Output of a DFT surrogate for known or invented materials (not simulated directly).

ScBO3 [P-1]
functional: ML-DFT (r2SCAN)
energy offset between the first and second valence bands: 0.135 eV

LiScSeTe [P3m1, trigonal]
functional: ML-r²SCAN+rVV10
energy offset between the first and second valence bands: 0.001 eV

HfMgSe₃ [Fddd, orthorhombic]
functional: ML-r²SCAN+rVV10
energy offset between the first and second valence bands: 0.004 eV

GePbS₄Tl₂ [P2₁/c, monoclinic]
functional: ML-r²SCAN+rVV10
energy offset between the first and second valence bands: 0.003 eV